Estimated by a model fitted to DFT

ML-estimated HSE run on c-diindium trioxide, gallium substitutional on indium paired with a cadmium substitutional on indium finished: binding energy ((Cd_In–Ga_In)× formed from Cd_In× + Ga_In×, isolated defects minus complex) = 0.24 eV
surrogate HSE run on 2H-tungsten(IV) selenide (P6₃/mmc), sodium interstitial defect paired with a silicon substitutional on tungsten finished: binding energy (E_F at the VBM, isolated defects minus complex) = 0.1 eV
surrogate HSE run on cubic scandium sesquioxide (Ia3̄), oxygen vacancy defect paired with a silver substitutional on scandium finished: binding energy (E_F at the CBM, isolated defects minus complex) = 0.86 eV
ML-HSE run on tetragonal SrTiO3 (I4/mcm), Sn on Sr's site next to a vacancy of O finished: binding energy (E_F at the CBM, isolated defects minus complex) = 0.23 eV
ML-estimated HSE run on ceria (ceric oxide) (Fm3̄m), tellurium substitutional on oxygen paired with a gallium substitutional on cerium finished: binding energy ((Ga_Ce–Te_O)••••••• formed from Ga_Ce• + Te_O••••••, isolated defects minus complex) = 2.56 eV
ML-predicted HSE run on α-aluminum(III) oxide (R3̄c), tin substitutional on aluminum paired with a phosphorus substitutional on oxygen finished: binding energy ((P_O–Sn_Al)•• formed from P_O• + Sn_Al•, isolated defects minus complex) = 0.18 eV
ML-HSE run on cubic BAs (F-43m), Br on As's site next to interstitial F (remark: shallow levels aren't counted) finished: (+/0) level relative to the valence band maximum = 1.37 eV
ML-estimated HSE run on zincite (zinc monoxide), strontium substitutional on zinc paired with a molybdenum substitutional on zinc (remark: shallow levels aren't counted) finished: (3+/2+) level relative to the valence band maximum = 0.84 eV
ML-predicted HSE run on monoclinic hafnium(IV) oxide, lutetium substitutional on hafnium paired with a copper substitutional on hafnium finished: binding energy ((Cu_Hf–Lu_Hf)• formed from Cu_Hf• + Lu_Hf×, isolated defects minus complex) = 0.9 eV
surrogate HSE run on A-lanthanum sesquioxide, oxygen vacancy defect paired with a gallium substitutional on lanthanum finished: binding energy ((Ga_La–Vac_O)′′ formed from Ga_La′′ + Vac_O×, isolated defects minus complex) = 0.59 eV
ML-estimated HSE run on rhombohedral lanthanum aluminium oxide, nitrogen substitutional on oxygen paired with a calcium substitutional on aluminum finished: binding energy ((Ca_Al–N_O)•••••• formed from Ca_Al•• + N_O••••, isolated defects minus complex) = 1.06 eV
ML-HSE run on quartz (silicon(IV) oxide) (P3₂21), oxygen self-interstitial paired with an aluminum substitutional on silicon (remark: shallow levels aren't counted) finished: (+/0) level relative to the valence band maximum = 1.15 eV